Estimated by a model fitted to DFT

ML-estimated r2SCAN+rVV10 gives cubic dysprosium dihydride (111) covered by β-W(111) a work of separation W_sep of 3.2 J m-2.